Estimated by a model fitted to DFT

estimated r2SCAN+rVV10 gives cubic SrHg (111)/fcc Al (110) a work of separation (WoS) of 1.4 J m-2. estimated r2SCAN+rVV10 gives fcc Au (100)/α-SrBr<sub>2</sub> (001) (remark: this method failed a lab check: work of separation) a work of separation (WoS) of 0.5 J m-2. estimated r2SCAN+rVV10 predicts that hexagonal YCu<sub>5</sub> (0001)/antifluorite Ir<sub>2</sub>P (111) has a work of separation (WoS) of 3.5 J m-2. estimated r2SCAN+rVV10 gives rhombohedral Ba<sub>3</sub>As<sub>2</sub>O<sub>8</sub> (0001)/monoclinic NiPS<sub>3</sub> (001) a work of separation (WoS) of 0.4 J m-2.